To the reader: each result here is what a machine-learned model estimates the named functional would give, not a calculation or measurement. Some random noise has been added.

In ML-estimated HSE06, the interstitial-to-cluster binding energy associated with the complex formed when interstitial Nb joins a vacancy whose nearest neighbours include three P in Ge (Fd-3m) (remark: all defects neutral) is about 2.8 eV.
For reference, the ML-estimated HSE06 trapping energy (energy released when the neutral cluster binds one more neutral interstitial) for the complex formed when interstitial Na joins a complex of one vacancy and two B on adjoining lattice sites in silicon is 3.41 eV.
In this work, the pairing energy (isolated neutral defects minus neutral pair, positive if bound) for a pair of adjacent defects in silicon comprising the Na interstitial and Au substituting for Si at the ML-estimated HSE06 level is about 1.1 eV.
The ML-estimated HSE06 value of the binding energy for the nearest-neighbour pair of the Ru_Ge substitutional defect and the Cd_Ge substitutional defect in SiGe, ordered as zinc blende (the real alloy is random) (remark: all defects neutral) is 0.47 eV.
Turning to a complex of interstitial Mn and a substitutional B atom at nearest-neighbour separation in Ge, the ML-estimated HSE06 pair stabilization energy (energy saved by combining two neutral defects into a neutral complex) amounts to 1.70 eV.
The value we adopt for the ML-estimated HSE06 defect-defect binding energy of the vanadium-on-Ge substitution and Si occupying one Ge site side by side in Ge (remark: all defects neutral) is 0.4 eV.
With the ML-estimated HSE06 functional, the pair binding energy for a defect pair in silicon with a single vacancy next to substitutional Be (remark: all defects neutral) works out to about 1.6 eV.
Next is Re at a site normally held by Ge and a vacancy left by a missing Si atom on neighbouring sites in SiGe (remark: all defects neutral), where ML-estimated HSE06 puts the pair binding energy at 2.12 eV.
Entry for Zn substituting for Si paired with interstitial N at nearest-neighbour distance in SiGe, ordered as zinc blende (the real alloy is random): ML-estimated HSE06 binding energy (separated minus paired, all defects neutral) = 1.2 eV.
The defect binding energy (pair and separate parts all uncharged, positive means bound) that ML-estimated HSE06 assigns to Nb substituting for Ge paired with a single Al atom replacing Ge at nearest-neighbour distance in germanium is about 0.50 eV.
The ML-estimated HSE06 binding energy (cost of moving the two defects far apart, all species neutral) for one Zr atom in place of a host Ge atom paired with one C atom in place of a host Ge atom at nearest-neighbour distance in SiGe, ordered as zinc blende (the real alloy is random) is 0.9 eV.
The ML-estimated HSE06 functional places the neutral binding energy (referenced to the two isolated neutral defects, positive if pairing is favoured) for Sb at a site normally held by Ge and interstitial Ta in adjacent positions in the germanium lattice at 0.28 eV.
The ML-estimated HSE06 functional places the interstitial trapping energy for a single Cl interstitial added to a vacant site bordered by two C in substitutional positions in Si (Fd-3m) (remark: all defects neutral) at about 4.6 eV.
Question: For a vacancy with two Ga and two Al on neighbouring lattice sites in silicon, what is the total binding energy (energy released on assembling the neutral cluster from isolated neutral defects) in ML-estimated HSE06? Answer: 5.15 eV.
